# A fitted model's guesses for materials that may not exist

## cubic PbSe (100)/orthorhombic Si2N2O (010) interface
ML-r²SCAN+rVV10 with HSE06 band edges results
valence-band offset (PbSe minus Si2N2O): 1.94 eV

## orthorhombic SrZrO3 (010)/tetragonal SrO2 (001) interface
ML-r²SCAN+rVV10 with HSE06 band edges results
valence-band offset (SrZrO3 minus SrO2): -0.29 eV